| formula | symmetry | system | theory | defect formation energy [eV] |
|---|---|---|---|---|
| Zr2Pd2Ag | P4/mbm | neutral Ag vacancy, Ag-rich | ML-r2SCAN meta-GGA | 1.6 |
| HHf2N4 | Cmcm | neutral N vacancy, N-rich | ML-r2SCAN meta-GGA | -0.6 |
| CaPd3Al2 | P6/mmm | neutral Ca vacancy, Ca-rich | ML-r2SCAN meta-GGA | 3.0 |
| cubic AlTcSn | F-43m | neutral Al vacancy, Al-rich | ML-r2SCAN meta-GGA | 1.8 |
| SiGeWN4 | I41/a | neutral N vacancy, N-rich | ML-r2SCAN meta-GGA | 2.9 |
| monoclinic Sc4Te5S | C2/m | neutral S vacancy, S-rich | ML-r²SCAN+rVV10 | 4.8 |
| orthorhombic TiAgSi | Pnma | neutral Ti vacancy, Ti-rich | ML-r2SCAN meta-GGA | 2.3 |
| orthorhombic MgV2Ga3Se2O14 | Cmm2 | neutral Se vacancy, Se-rich | ML-r2SCAN meta-GGA | 2.8 |